Learned estimates of DFT results for known or invented materials

[ML-r2SCAN+rVV10 with HSE06 band edges] Bi (0001)/rutile-type SiO2 (100): n-SBH = 2.0 eV
[ML-DFT-HSE06] Pu2Sb3Pd24Se8 (space group P-3m1, trigonal): ΔEf = -0.5 eV per atom
[ML-RPBE] Mn2CrS6 (space group C2/m, monoclinic), (2 0 1) slab: C adsorption energy (RPBE) = 3.8 eV
[ML-DFT-r2SCAN] Y5PdCu4 (space group P4/mmm, tetragonal), (1 0 1) slab: E_surf = 1.3 J/m^2
[ML-DFT-r2SCAN] amorphous Hf45Mo36Ni19 (remark: a learned potential made the glass): E_form = 0.0 eV per atom
[ML-r2SCAN+rVV10 with HSE06 band edges] Fm-3m TaN(100) on Ia-3 Sc2O3(110) (remark: this method failed a lab check): n-SBH = 1.2 eV
[ML-r2SCAN+U] MnO(PO4) (space group C2/c, monoclinic) (remark: without LO-TO splitting): ω_max(Γ) = 1114 cm^-1
[ML-DFT-r2SCAN] SrCo4Ga8 (space group I4/mmm): compression modulus = 104 GPa
[ML-DFT-HSE06] RbZr5S8 (space group Cm): estimated bandgap energy = 0.0 eV
[ML-r2SCAN with hybrid band edges] a-Sc0.8Zn0.2O1.4 on GaN (remark: a learned potential made the glass; this method failed a lab check): conduction band offset (Sc0.8Zn0.2O1.4 minus GaN) = 1.5 eV
[ML-r2SCAN+D3] a-S91Si6Ge3 (remark: a learned potential made the glass): estimated gap without tail states = 2.6 eV
[an ML model of a dielectric-dependent hybrid with spin–orbit coupling] PbTiO3/LaAlO3 (substrate: La0.5Y0.5AlO3(001)) (remark: this method failed a lab check): electron barrier from PbTiO3 into LaAlO3 = 2.1 eV